Approximate values: calculated results with some random noise added.

Method: approximate DFT-HSE06; property: (0/2-) CTL above the VBM; structure: Ca on Zr's site next to Hf on Zr's site in monoclinic ZrO2 (P21/c) (remark: the host may rearrange around Ca_Zr–Hf_Zr(0)); value: about 1.34 eV.
The entry for the complex formed by an oxygen interstitial and silicon replacing aluminum in alpha-Al2O3 (R-3c) records the approximate DFT-r2SCAN (1-/3-) CTL above the VBM as 6.78 eV.
[approximate PBE0] The (1-/2-) CTL above the VBM for Ca on Al's site next to Mg on Al's site in α-Al2O3 (R-3c) is 1.89 eV.
For reference, the approximate DFT-HSE06 (3+/2+) CTL above the VBM for N on O's site next to Sn on Si's site in alpha-quartz SiO2 (P3221) (remark: the host may rearrange around N_O–Sn_Si(+3); N_O–Sn_Si(+3) may not be converged; the host may rearrange around N_O–Sn_Si(+2)) is about 0.45 eV.
Going by approximate DFT-r2SCAN, the (1+/0) CTL above the VBM for an interstitial hydrogen atom in 2H-WS2 (P6_3/mmc) should be about 0.8 eV.
In the case of the complex formed by a cadmium vacancy and sodium replacing cadmium in CdTe, the (1-/3-) CTL above the VBM from approximate DFT-r2SCAN is about 1.0 eV.
For Ca on Y's site next to a vacancy of Y in cubic Y2O3 (Ia-3) (remark: Ca_Y–v_Y(-4) may not be converged), the (3-/4-) CTL above the VBM at the approximate DFT-HSE06 level of theory is about 1.8 eV.
The entry for the complex formed by magnesium replacing hafnium and aluminum replacing hafnium in monoclinic HfO2 (P2_1/c) (remark: the host may rearrange around Al_Hf–Mg_Hf(-1)) records the approximate DFT-HSE06 (1-/3-) CTL above the VBM as about 1.80 eV.
Property: (0/1-) CTL above the VBM; system: the complex formed by an oxygen vacancy and an oxygen vacancy in quartz (SiO2) (P3_221); approximate PBE0 value: about 7.76 eV.
In the case of the complex formed by a substitutional platinum impurity and a substitutional aluminum impurity in Si, the (0/1-) CTL above the VBM from approximate DFT-HSE06 is 0.61 eV.
What does approximate DFT-HSE06 give for the (0/2-) CTL above the VBM of the complex formed by an interstitial hydrogen atom and fluorine replacing oxygen in α-Al2O3? 7.58 eV.
Approximate DFT-r2SCAN (1+/0) CTL above the VBM for the complex formed by titanium replacing gallium and lithium replacing gallium in monoclinic Ga2O3: about 0.17 eV.
The (1+/0) CTL above the VBM obtained with approximate DFT-r2SCAN for the complex formed by a magnesium vacancy and boron replacing magnesium in MgO is about 0.03 eV.
Method: approximate DFT-HSE06; property: (1+/0) CTL above the VBM; structure: the complex formed by scandium replacing hafnium and scandium replacing hafnium in HfZrO4 (Pc, an ordered alloy) (remark: the host may rearrange around Sc_Hf–Sc_Hf(+1)); value: 0.24 eV.
Property: (0/1-) CTL above the VBM; system: N on O's site in ZrSiO4 (I41/amd); approximate DFT-HSE06 value: 3.1 eV.
Property: (2+/1+) CTL above the VBM; system: the complex formed by an oxygen vacancy and lanthanum replacing aluminum in α-Al2O3 (R-3c); approximate PBE0 value: 4.89 eV.
Q: What is the approximate DFT-r2SCAN (1+/0) CTL above the VBM for Mg on Sc's site next to Mg on Sc's site in cubic Sc2O3 (Ia-3) (remark: the host may rearrange around Mg_Sc–Mg_Sc(+1))? A: 0.1 eV.
The predicted (3+/1+) CTL above the VBM for the complex formed by an oxygen vacancy and aluminum replacing zinc in ZnO, using approximate DFT-r2SCAN, is about 1.0 eV.
